Surrogate-model predictions

formula & symmetry & system & theory & result \\
\hline
theta-Al2O3 & - & As atom occupying an Al site paired with N substituting for O & ML-estimated HSE06 & binding energy (positive if they attract) (Fermi level at mid-gap) 2.62 eV \\
hafnon, HfSiO4 & - & Nb_Si-Ni_Hf pair & ML-estimated HSE06 & binding energy (attraction positive) for Nb_Si(0) + Ni_Hf(-2) → Nb_Si–Ni_Hf(-2) 0.72 eV \\
bixbyite Y2O3 & - & C replacing an O atom next to Cl in place of one O atom & ML-predicted HSE06 & binding energy of the pair in charge state +7 -1.09 eV \\
ferroelectric orthorhombic HfO2 & - & C on O's site next to interstitial Li & estimated HSE06 & binding energy of the pair in charge state +3 0.02 eV \\
β-Si3N4 & P63/m & P on Si's site next to Sr on Si's site & ML-HSE06 & energy gain upon P_Si(+1) + Sr_Si(+1) → P_Si–Sr_Si(+2) 0.4 eV \\
CaF2 & Fm-3m & Sr on the Ca site next to a F vacancy & estimated HSE06 & complex binding energy for total charge +1 0.08 eV \\
rutile GeO2 & - & empty O lattice site paired with the Co interstitial at nearest-neighbour distance & estimated HSE06 & charge-neutral pair binding energy 1.17 eV \\
4H-silicon carbide & - & defect pair of a Te substitutional on C and a vanadium substitutional on Si & surrogate HSE & binding energy (positive if they attract) (Te_C(+2) + vanadium_Si(-1) → Te_C–vanadium_Si(+1)) 2.02 eV \\
HfZrO4 & Pc & F atom occupying an O site next to a Li_i interstitial, an ordered alloy & surrogate HSE06 & binding energy with the Fermi level at mid-gap -0.13 eV \\
diamond cubic Si & - & single Cl atom replacing Si with the O_i defect as its nearest neighbour & ML-HSE06 & binding energy (positive if they attract) (Fermi level at mid-gap) 0.79 eV \\
monoclinic ZrO2 & - & nearest-neighbor pair of a Mn interstitial and an extra, interstitial Co atom & ML-HSE06 & pair binding energy (Co_i(-1) + Mn_i(-1) → Co_i–Mn_i(-2)) 0.4 eV \\
quartz (SiO2) & P3221 & nearest-neighbor pair of substitutional O on the Si sublattice and substitutional Hf on the Si sublattice & ML-estimated HSE06 & binding energy of the +2 complex 0.97 eV \\
orthorhombic Si2N2O & - & As in place of one O atom paired with Fe at a Si site & ML-HSE06 & energy released by the reaction As_O(+1) + Fe_Si(0) → As_O–Fe_Si(+1) 2.41 eV \\
zinc-blende SiGe & F-43m & first-neighbour pair formed by one Se atom in place of a host Ge atom and the La_Si substitutional defect, an ordered alloy & ML-estimated HSE06 & binding energy of the complex formed via La_Si(-1) + Se_Ge(+2) → La_Si–Se_Ge(+1) 1.61 eV \\
cubic BN & - & first-neighbour pair formed by the Re_B substitutional defect and the Si_B substitutional defect & ML-predicted HSE06 & energy lowering upon pairing, Re_B(+2) + Si_B(+1) → Re_B–Si_B(+3) -1.47 eV \\
rhombohedral perovskite LaAlO3 & - & Sb on Al's site next to interstitial Cr & estimated HSE06 & binding energy for Sb_Al(0) + Cr_i(+1) → Sb_Al–Cr_i(+1) 0.47 eV \\
wurtzite GaN & - & substitutional Mn on the Ga sublattice beside a Fe atom occupying a Ga site & ML-predicted HSE06 & binding energy (positive if they attract) (Fermi level at the conduction band's bottom) -0.22 eV \\
zinc-blende GaAs & - & Mg on Ga's site next to Sr on Ga's site & estimated HSE06 & complex binding energy for total charge +1 0.38 eV \\
sphalerite (ZnS) & - & nearest-neighbor pair of a Zr atom occupying a Zn site and N on the S site & ML-HSE06 & binding energy associated with N_S(-1) + Zr_Zn(+2) → N_S–Zr_Zn(+1) 1.46 eV \\
rutile TiO2 & - & Mo on Ti's site next to interstitial Cu & estimated HSE06 & binding energy (positive if they attract) (Fermi level at mid-gap) 0.13 eV \\
In0.5Ga0.5As, with In and Ga in alternate (001) planes (the real alloy is mostly random) & - & tellurium substituting for arsenic beside beryllium at an indium site & ML-predicted HSE06 & complex binding energy, Be_In(-1) + Te_As(+1) → Be_In–Te_As(0) 0.45 eV \\
wurtzite ZnO & P63mc & interstitial Li next to interstitial Zn & estimated HSE06 & pair binding energy for a Fermi level at the conduction band's bottom -0.32 eV \\
β-Ga2O3 & C2/m & interstitial vanadium (V, which isn't a vacancy) next to interstitial vanadium (V, which isn't a vacancy) & surrogate HSE & binding energy (positive if they attract) (Fermi level at the host's own trapped hole's level) -4.19 eV \\
crystalline InGaZnO4, with Ga and Zn ordered in rows & - & Ca substituting for Zn next to La at an In site & estimated HSE06 & charge-neutral pair binding energy 0.01 eV \\
bixbyite In2O3 & Ia-3 & Be on In's site next to N on O's site & ML-estimated HSE06 & binding energy for Be_In(0) + N_O(+3) → Be_In–N_O(+3) 2.91 eV \\
wurtzite AlN & P63mc & complex of Si at a N site and a Sn_Al substitution & estimated HSE06 & pair binding energy at total charge -2 0.59 eV \\
ZrSiO4 & I41/amd & nearest-neighbour configuration of Na occupying one Zr site and the Cu_i defect & estimated HSE06 & pair binding energy at total charge -2 1.78 eV \\
bulk 2H-WS2 & - & Zn substituting for W beside Sb substituting for W & ML-estimated HSE06 & binding energy when E_F lies at the valence band's top 0.35 eV \\
zinc-blende ZnSe & - & Ge substituting for Zn next to N at a Se site & surrogate HSE06 & stabilization energy of the pair in Ge_Zn(0) + N_Se(-1) → Ge_Zn–N_Se(-1) 0.5 eV \\
α-SnO & P4/nmm & complex of a single In atom replacing Sn and a single Sc atom replacing Sn at nearest-neighbour separation & estimated HSE06 & binding energy with pair and constituents neutral 0.82 eV \\
C & Fd-3m & one N atom in an interstitial position and an interstitial H atom side by side & estimated HSE06 & reaction energy gain for H_i(+1) + N_i(0) → H_i–N_i(+1) 2.8 eV \\
hexagonal La2O3 & P-3m1 & Ag-on-La substitution and one Zn atom in place of a host La atom on neighbouring sites & ML-HSE06 & binding energy associated with Ag_La(-2) + Zn_La(-3) → Ag_La–Zn_La(-5) -0.33 eV \\